Estimates for ideal, clean interfaces

We ran ML-r2SCAN+rVV10 on a film of Co2FeAl(100) (Fm-3m) on iron platinum (001) (P4/mmm) and found that its work of separation W_sep is 5.89 J/m^2.